Approximate values from a learned model for materials that may not exist (not simulated directly).

| compound | functional | interface energy [J/m²] |
|---|---|---|
| VPt$_2$ on ZnTe(110) | ML-r²SCAN | 1.14 |